Surrogate-model predictions

ML-estimated r2SCAN+rVV10 gives bcc Li (110) grown on cubic RbBr (100) (remark: this method failed a lab check: work of separation) a work of separation of 0.24 J/m².
ML-estimated r2SCAN+rVV10 gives the Mo2N (101)/Li (110) interface (remark: this method has passed no lab check, and failed one on pairs that react) a work of separation of 2.51 J/m².
ML-estimated r2SCAN+rVV10 predicts that CrB-type NiB (111) grown on tetragonal AlInP2 (100) [zincblende (110)] (remark: this method failed a lab check: work of separation) has a work of separation of 1.48 J/m².
ML-estimated r2SCAN+rVV10 gives the Ti2N (110)/Li (110) interface (remark: this method has passed no lab check, and failed one on pairs that react) a work of separation of 1.95 J/m².
ML-estimated r2SCAN+rVV10 gives hexagonal Hf3Al3C5 (0001) grown on delafossite PtCoO2 (0001) a work of separation of 5.76 J/m².
ML-estimated r2SCAN+rVV10 predicts that cubic ScS (100) grown on monoclinic SrNb2O6 (010) (remark: this method failed a lab check: work of separation) has a work of separation of 1.16 J/m².
ML-estimated r2SCAN+rVV10 predicts that hexagonal Nb2GaC (10-10) grown on orthorhombic PtGe2 (010) has a work of separation of 1.85 J/m².
ML-estimated r2SCAN+rVV10 predicts that cubic AlAs (111)B grown on tetragonal BaTiO3 (100) has a work of separation of 1.87 J/m².
ML-estimated r2SCAN+rVV10 gives cubic RbI (110) grown on kesterite Cu2ZnSnS4 (100) a work of separation of 0.31 J/m².
ML-estimated r2SCAN+rVV10 gives hexagonal Ta2AlC (0001) grown on cubic Nb3Pt (100) a work of separation of 5.39 J/m².
ML-estimated r2SCAN+rVV10 predicts that tetragonal Cr5B3 (112) grown on hexagonal Hf (10-10) has a work of separation of 4.96 J/m².
ML-estimated r2SCAN+rVV10 gives hexagonal ZrB2 (11-20) grown on rhombohedral MoS2 (0001) (remark: this method failed a lab check: work of separation) a work of separation of 0.84 J/m².